These calculated values have been blurred a little, so none is exact.

The approximate r²SCAN value of the highest solute-jump saddle-point energy E_sp for tantalum-vacancy-assisted migration of tantalum-site gallium in WC-type TaN is 0.6 eV.
If you need the highest solute-jump saddle-point energy E_sp for cobalt-vacancy-assisted migration of cobalt-site tantalum in hcp Co, approximate r²SCAN gives about 0.1 eV.
Next is Mg migration by the vacancy mechanism in Y2O3 (Ia-3, bixbyite, on Y's site, paired with a vacancy of Y, charge -4) (remark: The guest and the vacancy have formal charges of one sign, so they may repel, and be kept together only by the definition), where approximate r²SCAN puts the highest solute-jump saddle-point energy E_sp at 1.64 eV.
The approximate HSE06 result for the highest solute-jump saddle-point energy E_sp of titanium-vacancy-assisted migration of titanium-site scandium in anatase TiO2 (q=-5) (remark: The guest and the vacancy have formal charges of one sign, so they may repel, and be kept together only by the definition) is 2.07 eV.
Approximate HSE06 highest solute-jump saddle-point energy E_sp for oxygen-vacancy-assisted migration of oxygen-site sulfur in θ-Al2O3 (q=+2): about 1.01 eV.
The predicted highest solute-jump saddle-point energy E_sp for Zr migration by the vacancy mechanism in Ti (P63/mmc, hcp, on Ti's site, paired with a vacancy of Ti), using approximate r²SCAN, is 0.13 eV.
The approximate HSE06 prediction for the highest solute-jump saddle-point energy E_sp of gallium-vacancy-assisted migration of gallium-site zirconium in wurtzite GaN (q=-2) is 0.49 eV.
For the highest solute-jump saddle-point energy E_sp of zinc-vacancy-assisted migration of zinc-site gallium in wurtzite ZnO (q=-1), approximate r²SCAN yields 1.46 eV.
If you need the highest solute-jump saddle-point energy E_sp for gallium-vacancy-assisted migration of gallium-site iron in wurtzite GaN (q=-3, unpaired electrons: 5), approximate HSE06 gives 1.36 eV.
For titanium-vacancy-assisted migration of titanium-site manganese in C54 TiSi2, the highest solute-jump saddle-point energy E_sp at the approximate r²SCAN level of theory is about 2.8 eV.
For the highest solute-jump saddle-point energy E_sp of silicon-vacancy-assisted migration of silicon-site boron in fluorite-type CoSi2, approximate r²SCAN yields about 1.60 eV.
For oxygen-vacancy-assisted migration of oxygen-site chlorine in rock-salt MgO (q=+1) (remark: At the highest saddle the closed shell isn't the lowest electronic state), we find the approximate HSE06 highest solute-jump saddle-point energy E_sp to be 4.84 eV.
As for S migration by the vacancy mechanism in GeO2 (P42/mnm, rutile, on O's site, paired with a vacancy of O, charge 0), the highest solute-jump saddle-point energy E_sp with approximate HSE06 comes out at 2.08 eV.
Evaluating the highest solute-jump saddle-point energy E_sp for Ru migration by the vacancy mechanism in TiSi2 (Fddd, C54, on Ti's site, paired with a vacancy of Ti) with approximate r²SCAN gives about 4.34 eV.
